A fitted model's guesses (not simulated directly)

With ML-r2SCAN, we obtain for the As2MoGa2 (1 0 0) surface [P4/mbm] a work function of 4.74 eV.

With ML-r2SCAN, we obtain for the ScZn2Al (0 1 1) surface [Amm2] a work function of 4.03 eV.

With ML-r2SCAN, we obtain for the Ti3BO (1 3 0) surface [Cmcm] a work function of 3.86 eV.

Calculations on the MgZr2CuRh4 (1 1 2) surface [I4/mmm] with ML-r2SCAN yield a work function of 4.06 eV.